# Surrogate-model predictions

At the ML-r²SCAN level, amorphous SiO2/HfO2 with an oxide layer of 75% Mo and 25% Mg (remark: a learned potential made the glass; this method failed a lab check; the HfO2 is largely crystalline) shows a threshold shift of -0.246 V.
At the ML-HSE level, triclinic Mn4O24S7 (space group P-1, triclinic) shows an estimated band gap of 2.41 eV.
At the ML-r²SCAN+rVV10 with HSE06 band edges level, trigonal CuScS2(11-20) with an orthorhombic Sb2Se3(100) overlayer shows a valence offset (film less substrate) of -0.60 eV.
According to ML-HSE, rhombohedral Ba3Ca2GeSb2 (space group R-3m, rhombohedral) has an estimated band gap of 0.79 eV.